# ML estimates for materials that may not exist

In0.625Ga0.375As/Zn0.375Cd0.5Mg0.125Se on InAs(001) by ML-HSE06 + spin-orbit coupling (remark: this method failed a lab check) -> VBO (In0.625Ga0.375As relative to Zn0.375Cd0.5Mg0.125Se) 0.88 eV
cubic Mg4B6O12Se [I-43m, cubic] by ML-DFT (r2SCAN) -> predicted band gap Eg 6.26 eV
monoclinic Mg2VP4O14 [C2/m, monoclinic], (010) surface, from the bulk band edges by ML-r²SCAN+U -> ionisation energy 6.94 eV
InGaAs (12.5% In)–InGaAs (6.25% In) heterointerface, coherently strained to (001)-oriented GaAs by ML-HSE06 + spin-orbit coupling (remark: this method failed a lab check) -> VBO (In0.125Ga0.875As relative to In0.0625Ga0.9375As) 0.03 eV
face-centered cubic V, isolated Mn solute atom by ML-DFT (r2SCAN) -> dissolution energy from the elemental solute -0.33 eV
amorphous germanium-arsenic-tellurium (17 at.% Ge, 24 at.% As and 59 at.% Te) by ML-r²SCAN+D3 (remark: a learned potential made the glass) -> energy of formation (E_form) 0.09 eV/atom
In8SbAs7 [F-43m] by ML-hybrid DFT (HSE06) -> clamped-ion dielectric permittivity ε(∞) 12.1
Li2In18Sn15Rh [R-3m], (10-14) surface by ML-DFT (r2SCAN) -> E_vac − EF 4.12 eV
CaZrO3–Ba0.5Pb0.5Sn0.5Ti0.5O3 heterointerface, coherently strained to (001)-oriented YScO3 by an ML model of a dielectric-dependent hybrid + spin-orbit coupling (remark: this method failed a lab check) -> CBO (Ba0.5Pb0.5Sn0.5Ti0.5O3 relative to CaZrO3) -1.39 eV
In0.75Al0.25As/InAs0.4375P0.5625 on InP(110) by ML-HSE06 + spin-orbit coupling (remark: this method failed a lab check) -> CBO (InAs0.4375P0.5625 relative to In0.75Al0.25As) -0.09 eV
BaTiO3–La0.5Y0.5Al0.75Sc0.25O3 heterointerface, coherently strained to (001)-oriented BaTiO3 by an ML model of a dielectric-dependent hybrid + spin-orbit coupling (remark: this method failed a lab check) -> VBO (BaTiO3 relative to La0.5Y0.5Al0.75Sc0.25O3) 0.36 eV
cubic BZr3N4 [Pm-3m, cubic], (100) surface by ML-DFT (r2SCAN) -> OH adsorption energy (r2SCAN) -1.74 eV
stack with a mixed oxide of dysprosium (50%) and uranium (50%) between amorphous SiO2 and amorphous HfO2 at a coverage of 10.9×10¹⁴ cations/cm² by ML-DFT (r2SCAN) (remark: a learned potential made the glass; this method failed a lab check; the HfO2 is largely crystalline) -> Vth shift -0.189 V
a-Si20.5La17.4O52.2N9.9 by ML-hybrid DFT (HSE06) (remark: a learned potential made the glass) -> predicted bandgap with tail states 4.68 eV
Sc6Ti3Ga3Sn3Se2 [Pnma], (100) surface by ML-r²SCAN+rVV10 -> surface energy 1.43 J/m^2
tetragonal InGdO2Cl2 [P4mm, tetragonal] by ML-r²SCAN+rVV10 -> me* 0.43 m0